Machine-learning estimates, not calculations

With ML-r2SCAN+rVV10, we obtain for rhombohedral LiPb (01-12) on α-W (110) a work of separation of 2.35 J/m^2.
With ML-r2SCAN+rVV10, we obtain for α-W (100) on α-CdP2 (010) (remark: this method failed a lab check: work of separation) a work of separation of 3.18 J/m^2.
With ML-r2SCAN+rVV10, we obtain for Fm-3m HfN(100) on P-4m2 CdZnTe2(100) [zincblende (110)] (remark: this method failed a lab check: work of separation) a work of separation of 0.94 J/m^2.
With ML-r2SCAN+rVV10, we obtain for zinc-blende BeTe (110) on B1 NaI (110) a work of separation of 0.2 J/m^2.
Calculations on cubic HfN (100) on tetragonal RbN3 (001) with ML-r2SCAN+rVV10 (remark: this method failed a lab check: work of separation) yield a work of separation of 0.95 J/m^2.
With ML-r2SCAN+rVV10, we obtain for tetragonal MgF2 (110) on cubic Li3Sb (110) a work of separation of 1.1 J/m^2.
Calculations on L12 CuAu3 (110) on rhombohedral NiS (11-20) with ML-r2SCAN+rVV10 yield a work of separation of 1.59 J/m^2.
Calculations on Fm-3m LaSb(100) on R-3m CdCl2(0001) with ML-r2SCAN+rVV10 (remark: this method failed a lab check: work of separation) yield a work of separation of 0.24 J/m^2.
Calculations on Cmcm HfSi2(010) on Pmmn RuB2(110) with ML-r2SCAN+rVV10 yield a work of separation of 3.32 J/m^2.
With ML-r2SCAN+rVV10, we obtain for orthorhombic CoB (110) on orthorhombic SiSe2 (010) (remark: this method failed a lab check: work of separation) a work of separation of 0.9 J/m^2.
Calculations on Cd (0001)/Ta-terminated tungsten carbide-structured TaN (10−12) with ML-r2SCAN+rVV10 (remark: this method has passed no lab check, and failed one on pairs that react) yield a work of separation of 2.72 J/m^2.
With ML-r2SCAN+rVV10, we obtain for P63/mmc Tc(10-11) on Cmcm Ta3N5(001) (remark: this method failed a lab check: work of separation) a work of separation of 3.57 J/m^2.